# Approximate values from a learned model for materials that may not exist

We ran an ML model of a dielectric-dependent hybrid+SOC on the β-(Al0.125Ga0.875)2O3/β-Al1.25In0.25Ga0.5O3 interface on a (−201) β-AlIn0.25Ga0.75O3 substrate (remark: this method failed a lab check) and found that its valence-band offset (first layer minus the second layer) is 0.08 eV. We ran an ML model of a dielectric-dependent hybrid+SOC on the BaHf0.75Ge0.25O3/BaTiO3 interface on a (001) Sr0.5Pb0.5Zr0.5Hf0.5O3 substrate (remark: this method failed a lab check) and found that its valence-band offset (first layer minus the second layer) is -0.69 eV. We ran an ML model of a dielectric-dependent hybrid+SOC on the KTaO3/AgNbO3 interface on a (001) CaHf0.25Sn0.75O3 substrate (remark: this method failed a lab check) and found that its valence-band offset (first layer minus the second layer) is -0.99 eV. When the β-(Al0.375Ga0.625)2O3/β-(Al0.75In0.25)2O3 interface on a (001) β-Ga2O3 substrate is calculated with an ML model of a dielectric-dependent hybrid+SOC (remark: this method failed a lab check), the valence-band offset (first layer minus the second layer) is 0.21 eV.